Estimated by a model fitted to DFT

Q: What does surrogate hybrid DFT (HSE06) give for a pair made of a S-for-O substitution and a C-for-O substitution in HfO2 in #29 (remark: shallow levels aren't counted)?
A: The (6+/4+) thermodynamic transition level above the valence band edge is 2.56 eV.

Task: estimate the ML-estimated hybrid DFT (HSE06) result for a pair made of an interstitial vanadium atom and a Sn-for-Al substitution in zinc-blende AlAs in #216 (remark: shallow levels aren't counted).
Answer: (2+/1+) thermodynamic transition level above the valence band edge 1.34 eV

Task: estimate the ML-estimated hybrid DFT (HSE06) result for a pair made of a Ga vacancy defect and an As-for-Ga substitution in β-Ga2O3 in #12 (remark: shallow levels aren't counted).
Answer: (1+/0) thermodynamic transition level above the valence band edge 1.35 eV

Q: What does ML-hybrid DFT (HSE06) give for a pair made of a Ta-for-Zn substitution and a Lu-for-Zn substitution in zincite (ZnO) (remark: shallow levels aren't counted)?
A: The (3+/2+) thermodynamic transition level above the valence band edge is 1.67 eV.

Q: What does ML-predicted hybrid DFT (HSE06) give for a pair made of a native Si interstitial and an Ag-for-Si substitution in β-Si3N4 (remark: shallow levels aren't counted)?
A: The (1-/2-) thermodynamic transition level above the valence band edge is 4 eV.

Task: estimate the ML-hybrid DFT (HSE06) result for a pair made of an interstitial Na atom and an As-for-O substitution in bixbyite Sc2O3 (remark: shallow levels aren't counted).
Answer: (0/2-) thermodynamic transition level above the valence band edge 5.62 eV

Q: What does ML-predicted hybrid DFT (HSE06) give for Si on O's site next to interstitial Be in Cu2O in Pn-3m (remark: shallow levels aren't counted)?
A: The (2+/1+) thermodynamic transition level above the valence band edge is 0.97 eV.

Task: estimate the ML-estimated hybrid DFT (HSE06) result for a pair made of a Cd-for-Ga substitution and a Be-for-In substitution in ZnGaInO4 in #10 (modeled as an ordered alloy) (remark: shallow levels aren't counted).
Answer: (0/1-) thermodynamic transition level above the valence band edge 0.9 eV